Predictions of a model fitted to DFT (not calculations).

1. PbZrO3/CaHf0.5Ti0.5O3 on SrHfO3(001): an ML model of a dielectric-dependent hybrid+SOC (remark: this method failed a lab check) conduction band lineup (second layer measured from the first layer) 0.18 eV
2. KTaₓSb₁₋ₓO₃ (x = 0.5)/NaTaO₃ interface, (001) orientation, at the in-plane lattice constant of KTa₀.₅Sb₀.₅O₃: an ML model of a dielectric-dependent hybrid+SOC (remark: this method failed a lab check) conduction band lineup (second layer measured from the first layer) -0.60 eV
3. β-(AlₓGa₁₋ₓ)₂O₃ (x = 0.375)/β-Al₁.₅In₀.₂₅Ga₀.₂₅O₃ interface, (010) orientation, at the in-plane lattice constant of β-Al₀.₅Ga₁.₅O₃: an ML model of a dielectric-dependent hybrid+SOC (remark: this method failed a lab check) conduction band lineup (second layer measured from the first layer) 0.16 eV
4. β-(InₓGa₁₋ₓ)₂O₃ (x = 0.25)/β-(AlₓGa₁₋ₓ)₂O₃ (x = 0.625) interface, (001) orientation, at the in-plane lattice constant of β-Al₀.₅Ga₁.₅O₃: an ML model of a dielectric-dependent hybrid+SOC (remark: this method failed a lab check) conduction band lineup (second layer measured from the first layer) 1.52 eV
5. LaScO₃/BaTiO₃ interface, (001) orientation, at the in-plane lattice constant of NaTaO₃: an ML model of a dielectric-dependent hybrid+SOC (remark: this method failed a lab check) conduction band lineup (second layer measured from the first layer) -2.88 eV
6. β-(AlₓGa₁₋ₓ)₂O₃ (x = 0.375)/β-Al₁.₂₅In₀.₂₅Ga₀.₅O₃ interface, (010) orientation, at the in-plane lattice constant of β-Al₀.₅Ga₁.₅O₃: an ML model of a dielectric-dependent hybrid+SOC (remark: this method failed a lab check) conduction band lineup (second layer measured from the first layer) -0.07 eV
7. β-AlₓIn₁₋ₓGaO₃ (x = 0.75)/β-Al₁.₂₅In₀.₅Ga₀.₂₅O₃ interface, (010) orientation, at the in-plane lattice constant of β-AlGaO₃: an ML model of a dielectric-dependent hybrid+SOC (remark: this method failed a lab check) conduction band lineup (second layer measured from the first layer) -0.18 eV
8. β-(AlₓGa₁₋ₓ)₂O₃ (x = 0.375)/β-Al₀.₇₅In₀.₅Ga₀.₇₅O₃ interface, (2̄01) orientation, at the in-plane lattice constant of β-Al₁.₂₅In₀.₅Ga₀.₂₅O₃: an ML model of a dielectric-dependent hybrid+SOC (remark: this method failed a lab check) conduction band lineup (second layer measured from the first layer) -0.29 eV
9. β-AlₓIn₁₋ₓGaO₃ (x = 0.5)/β-Al₀.₅In₀.₂₅Ga₁.₂₅O₃ interface, (001) orientation, at the in-plane lattice constant of β-AlGaO₃: an ML model of a dielectric-dependent hybrid+SOC (remark: this method failed a lab check) conduction band lineup (second layer measured from the first layer) 0.30 eV
10. SrZrₓSn₁₋ₓO₃ (x = 0.25)/SrₓPb₁₋ₓTiO₃ (x = 0.5) interface, (001) orientation, at the in-plane lattice constant of Ba₀.₅Ca₀.₅Hf₀.₇₅Ge₀.₂₅O₃: an ML model of a dielectric-dependent hybrid+SOC (remark: this method failed a lab check) conduction band lineup (second layer measured from the first layer) -1.28 eV
11. SrₓCa₁₋ₓTiO₃ (x = 0.5)/LaGaₓSc₁₋ₓO₃ (x = 0.5) interface, (001) orientation, at the in-plane lattice constant of SrHf₀.₅Sn₀.₅O₃: an ML model of a dielectric-dependent hybrid+SOC (remark: this method failed a lab check) conduction band lineup (second layer measured from the first layer) 2.72 eV
12. PbSnₓTi₁₋ₓO₃ (x = 0.5)/SrₓPb₁₋ₓTiO₃ (x = 0.5) interface, (001) orientation, at the in-plane lattice constant of BiAlO₃: an ML model of a dielectric-dependent hybrid+SOC (remark: this method failed a lab check) conduction band lineup (second layer measured from the first layer) -0.43 eV
13. β-(AlₓGa₁₋ₓ)₂O₃ (x = 0.375)/β-(AlₓGa₁₋ₓ)₂O₃ (x = 0.625) interface, (2̄01) orientation, at the in-plane lattice constant of β-Al₀.₇₅In₀.₅Ga₀.₇₅O₃: an ML model of a dielectric-dependent hybrid+SOC (remark: this method failed a lab check) conduction band lineup (second layer measured from the first layer) 0.43 eV
14. PbSnₓTi₁₋ₓO₃ (x = 0.25)/KTaₓNb₁₋ₓO₃ (x = 0.75) interface, (001) orientation, at the in-plane lattice constant of Ba₀.₅Ca₀.₅HfO₃: an ML model of a dielectric-dependent hybrid+SOC (remark: this method failed a lab check) conduction band lineup (second layer measured from the first layer) 0.08 eV
15. CaₓPb₁₋ₓTiO₃ (x = 0.5)/BaₓCa₁₋ₓSnO₃ (x = 0.5) interface, (001) orientation, at the in-plane lattice constant of LaAl₀.₂₅Sc₀.₇₅O₃: an ML model of a dielectric-dependent hybrid+SOC (remark: this method failed a lab check) conduction band lineup (second layer measured from the first layer) -0.08 eV
16. AgTaO₃/SrSnₓTi₁₋ₓO₃ (x = 0.5) interface, (001) orientation, at the in-plane lattice constant of SrZr₀.₅Ti₀.₅O₃: an ML model of a dielectric-dependent hybrid+SOC (remark: this method failed a lab check) conduction band lineup (second layer measured from the first layer) 0.99 eV
17. NaTaₓNb₁₋ₓO₃ (x = 0.25)/SrZrO₃ interface, (001) orientation, at the in-plane lattice constant of YLuO₃: an ML model of a dielectric-dependent hybrid+SOC (remark: this method failed a lab check) conduction band lineup (second layer measured from the first layer) 2.15 eV
18. La0.5Y0.5Al0.25Sc0.75O3/Sr0.5Ca0.5Sn0.25Ti0.75O3 on KNbO3(001): an ML model of a dielectric-dependent hybrid+SOC (remark: this method failed a lab check) conduction band lineup (second layer measured from the first layer) -2.57 eV
19. β-(AlₓGa₁₋ₓ)₂O₃ (x = 0.625)/β-(AlₓGa₁₋ₓ)₂O₃ (x = 0.25) interface, (001) orientation, at the in-plane lattice constant of β-Ga₂O₃: an ML model of a dielectric-dependent hybrid+SOC (remark: this method failed a lab check) conduction band lineup (second layer measured from the first layer) -0.72 eV
20. β-AlₓIn₁₋ₓGaO₃ (x = 0.75)/β-(AlₓGa₁₋ₓ)₂O₃ (x = 0.75) interface, (001) orientation, at the in-plane lattice constant of β-Al₀.₇₅Ga₁.₂₅O₃: an ML model of a dielectric-dependent hybrid+SOC (remark: this method failed a lab check) conduction band lineup (second layer measured from the first layer) 0.93 eV
21. KTaO₃/AgTaₓNb₁₋ₓO₃ (x = 0.5) interface, (001) orientation, at the in-plane lattice constant of NaNbO₃: an ML model of a dielectric-dependent hybrid+SOC (remark: this method failed a lab check) conduction band lineup (second layer measured from the first layer) -0.25 eV
22. β-Al1.5Ga0.5O3/β-Al0.25In0.25Ga1.5O3 on β-Al0.75Ga1.25O3(001): an ML model of a dielectric-dependent hybrid+SOC (remark: this method failed a lab check) conduction band lineup (second layer measured from the first layer) -1.38 eV
23. β-(AlₓGa₁₋ₓ)₂O₃ (x = 0.75)/β-AlGaO₃ interface, (2̄01) orientation, at the in-plane lattice constant of β-Ga₂O₃: an ML model of a dielectric-dependent hybrid+SOC (remark: this method failed a lab check) conduction band lineup (second layer measured from the first layer) -0.38 eV
24. Y₀.₅Bi₀.₅Sc₀.₅In₀.₅O₃/Ba₀.₅Pb₀.₅Hf₀.₂₅Ti₀.₇₅O₃ interface, (001) orientation, at the in-plane lattice constant of AgTaO₃: an ML model of a dielectric-dependent hybrid+SOC (remark: this method failed a lab check) conduction band lineup (second layer measured from the first layer) -1.86 eV